Estimates, from a fitted model

Each compound, then its ML-estimated volume per atom [Å³ per atom]
ThCu2As2: 19.38
Na6U3V2P8S32: 23.8
P-1 O8S2SrU: 14.04
Th3Ag: 29.4
P6_3/mmc UAuAs: 21.3
Im-3 ThOs4Ge12: 17.07
U4AuAl3: 21.6
U5Sb3: 26.8
Rb3Th2Cu3S7: 24.8